Estimates, from a fitted model

Columns: ML-estimated forbidden gap [eV]; ML-estimated atomic volume [Å³/atom]; ML-estimated thermal conductivity [W/m·K]; ML-estimated formation enthalpy [eV/atom]
BiZnClO2 is 3.2 17.66 1.50 -1.46
Ag7S4 is 1.1 18.97 0.433 -0.10
LuCsSiS4 is 3.7 26.5 1.10 -1.65
Sb2Se9 is 1.4 28.1 0.97 -0.08
CaCo0.95Mg0.05P2O7 (P-1, no. 2) is 4.2 11.51 2.76 -2.64
Bi2La2Na2Cs5Br19 is 2.9 37.8 0.233 -1.73
Sn0.99Zr0.01S2 is 2.2 22.8 4.13 -0.54
Sr4TeSe3 (R-3m, no. 166) is 3.6 31.8 4.05 -2.25
Hg3Cd4.5As4Cl6 is 2.1 25.2 0.65 -0.66
La2CdSe4 is 1.9 27.9 1.25 -1.81
Fe4Cs2O11 (Pnna, no. 52) is 0.9 15.66 2.77 -1.36
Na1.84Li0.16Se is 2.6 24.2 2.30 -1.25
Cd0.6Ca0.4O is 3.2 13.41 4.47 -2.12
Y0.6Bi1.4O3 is 2.8 16.10 1.57 -2.02
LiSc(GeO3)2 is 5.5 11.79 5.4 -2.56
Cd0.99SY0.01 is 2.5 25.0 10.6 -0.79
NaFeSe2 is 0.8 24.5 2.85 -0.73
LiTl3TiSe4 is 1.5 27.4 0.427 -0.81
Ba2S2.4Te0.6 (I41md) is 2.2 30.7 0.89 -1.91
K2Ce3CoGe2Se10 is 1.6 27.5 0.74 -1.35
Ba2PdO2S2 is 1.2 21.7 1.97 -1.97
CdCs2Se2 (Ibam, no. 72) is 3.1 38.0 0.65 -1.19
Sb11SiH15C4Br6 is 1.9 20.2 1.08 -0.12
LiNb3Bi4O11.52S0.48 is 2.7 14.04 1.08 -2.05